Machine-learning estimates, not calculations

estimated r2SCAN+rVV10 gives the monoclinic LaNbO4(22-1)/rhombohedral CuRhO2(11-20) interface a work of separation of 1.6 J/m². estimated r2SCAN+rVV10 gives I4/mcm Mo5Si3(110) on Im-3m Na(110) a work of separation of 1.5 J/m². estimated r2SCAN+rVV10 gives I-42d AgGaS2(110) on I41/a CaZnF4(101) a work of separation of 0.5 J/m². estimated r2SCAN+rVV10 predicts that Ba(110) on NaCl(110) (rock salt structure) (remark: this method failed a lab check: a work of adhesion's change between two substrates) has a work of separation of 0.5 J/m². estimated r2SCAN+rVV10 predicts that the cubic LaSe(100)/hexagonal GdInO3(10-10) interface (remark: this method failed a lab check: work of separation) has a work of separation of 2 J/m². estimated r2SCAN+rVV10 predicts that the face-centered cubic Rh(110)/cubic LaRu2(111) interface has a work of separation of 3.8 J/m². estimated r2SCAN+rVV10 predicts that the tetragonal FeNi(101)/zircon-type ThSiO4(110) interface (remark: this method failed a lab check: work of separation) has a work of separation of 1.2 J/m². estimated r2SCAN+rVV10 predicts that R3m GeTe(11-20) on R-3m KErS2(10-14) has a work of separation of 0.5 J/m².